The numbers that follow are not calculations or measurements: all are machine-learned estimates of what the specified method would give. Some random noise has been added.

For Al substituting for Si in the interfacial region of Cr3Ge/SiGe(001) (remark: an idealized interface), the ML-r2SCAN interface segregation energy is -1.2 eV.
The ML-r2SCAN prediction for the interfacial segregation energy (energy at the preferred interface site, taking the semiconductor interior as zero) of the C_Si substitutional defect at the interface of Pb on Si(001) (remark: an idealized interface) is about -0.17 eV.
For a system consisting of the NbPd3/Ge(001) interface with an interstitial Li atom (remark: an idealized interface), the ML-r2SCAN bulk-to-interface segregation energy is -0.76 eV.
ML-r2SCAN puts the interfacial dopant segregation energy for the O interstitial at the buried interface of W-covered Si(110) (remark: an idealized interface) at -0.64 eV.
Property: bulk-to-interface transfer energy (dopant energy at the best interface site minus that in the semiconductor); system: an interstitial Hf atom at the interface between PtGe2 (CaCl2 type) and Ge(001) (remark: an idealized interface); ML-r2SCAN value: about -3.5 eV.
